the interface of InAlAs (In content 56.25%) with In0.6875Ga0.3125As0.3125P0.6875, pseudomorphic on GaAs(001) was studied in ML-HSE06 with spin–orbit coupling (remark: this method failed a lab check), where its electron barrier from the first layer into the second equals -0.22 eV.
Ge/InP on InP(001) was studied in ML-HSE06 with spin–orbit coupling (remark: this method failed a lab check), where its electron barrier from the first layer into the second equals 0.20 eV.
Within ML-HSE06 with spin–orbit coupling, the interface of In0.0625Ga0.9375As0.6875Sb0.3125 with Hg0.4375Zn0.5Mg0.0625Se, pseudomorphic on In0.25Ga0.75As(001) (remark: this method failed a lab check) is found to have an electron barrier from the first layer into the second of -0.60 eV.
ZnO/In0.1875Ga0.8125N on AlN(10−10) was studied in ML-HSE06 with spin–orbit coupling (remark: this method failed a lab check), where its electron barrier from the first layer into the second equals -0.14 eV.
Within ML-HSE06 with spin–orbit coupling, the interface of ZnSTe (Te content 56.25%) with InGaP (In content 50%), pseudomorphic on GaAs(001) (remark: this method failed a lab check) is found to have an electron barrier from the first layer into the second of -0.32 eV.
In0.4375Al0.5625As0.875P0.125/Al0.3125Ga0.6875As on GaP0.8125Sb0.1875(001) was studied in ML-HSE06 with spin–orbit coupling (remark: this method failed a lab check), where its electron barrier from the first layer into the second equals 0.22 eV.
the interface of GaPSb (Sb content 6.25%) with InGaP (In content 31.25%), pseudomorphic on GaAs(110) was studied in ML-HSE06 with spin–orbit coupling (remark: this method failed a lab check), where its electron barrier from the first layer into the second equals 0.06 eV.
Within ML-HSE06 with spin–orbit coupling, the interface of Si with AlAsP (P content 37.5%), pseudomorphic on In0.3125Ga0.6875P(110) (remark: this method failed a lab check) is found to have an electron barrier from the first layer into the second of 0.18 eV.
Within ML-HSE06 with spin–orbit coupling, the interface of In0.125Al0.875As0.0625P0.9375 with InAlAs (In content 50%), pseudomorphic on GaAs(110) (remark: this method failed a lab check) is found to have an electron barrier from the first layer into the second of 0.08 eV.
Within ML-HSE06 with spin–orbit coupling, the interface of AlGaP (Al content 81.25%) with InAsP (P content 43.75%), pseudomorphic on GaAs(001) (remark: this method failed a lab check) is found to have an electron barrier from the first layer into the second of -0.21 eV.
Within ML-HSE06 with spin–orbit coupling, the interface of InPSb (Sb content 93.75%) with CdSeTe (Te content 62.5%), pseudomorphic on GaSb(110) (remark: this method failed a lab check) is found to have an electron barrier from the first layer into the second of -0.03 eV.
Zn0.6875Cd0.3125Se/GaAs0.8125P0.1875 on GaAs(001) was studied in ML-HSE06 with spin–orbit coupling (remark: this method failed a lab check), where its electron barrier from the first layer into the second equals 0.27 eV.
In0.1875Ga0.8125As0.625Sb0.375/In0.4375Al0.0625Ga0.5As on InAs0.3125P0.6875(110) was studied in ML-HSE06 with spin–orbit coupling (remark: this method failed a lab check), where its electron barrier from the first layer into the second equals -0.22 eV.
the interface of GaAs0.125P0.625Sb0.25 with SiGe (Ge content 43.75%), pseudomorphic on Ge(001) was studied in ML-HSE06 with spin–orbit coupling (remark: this method failed a lab check), where its electron barrier from the first layer into the second equals -0.56 eV.
Within ML-HSE06 with spin–orbit coupling, Si0.375Ge0.625/In0.375Ga0.625As on Al0.75Ga0.25As(001) (remark: this method failed a lab check) is found to have an electron barrier from the first layer into the second of -0.19 eV.
Within ML-HSE06 with spin–orbit coupling, the interface of In0.4375Al0.0625Ga0.5P with InAlAs (In content 25%), pseudomorphic on GaAs(001) (remark: this method failed a lab check) is found to have an electron barrier from the first layer into the second of -0.06 eV.